Estimates, from a fitted model

For each compound: ML-estimated energy gap [eV]; ML-estimated zero-frequency dielectric constant; ML-estimated hardness [HV]
KNa$_{5}$S$_{3}$: 2.64 7.5 86
Ga$_{1.9}$Cu$_{0.04}$S$_{2.96}$: 2.79 9.6 453
LiIn(SnO$_{3}$)$_{2}$: 3.71 13.2 768
La$_{0.6}$CoBi$_{0.4}$O$_{3}$: 0.95 28.4 757
ordered Sn$_{0.5}$Ge$_{0.5}$Te$_{2}$: 0.27 20.0 147
Cs$_{2}$Ge$_{2}$Bi$_{8}$Ir$_{2}$O$_{21}$: 2.16 31.3 478
Ca$_{0.81}$Sm$_{1.19}$ZnO$_{4}$: 4.32 19.5 736
YAl3SeO5: 4.21 9.8 887
NaTiPO$_{5}$: 3.49 18.3 537
Li3.95Cr1.05TeO6: 2.77 11.0 608
Y0.98Cr1.02O3: 3.24 18.7 1370
K$_{2}$La$_{2}$Ti$_{3}$S$_{10}$: 1.27 39.3 230
Re3Se6.94S0.06Br7 (P31c): 1.30 7.9 139
Ga$_{1.5}$Ag$_{0.2}$S$_{2.8}$: 2.84 8.9 351
Sb$_{2}$Se$_{1.77}$S$_{1.23}$: 1.31 82 79
Pb$_{0.93}$Sr$_{0.07}$Te: 0.41 336 43.5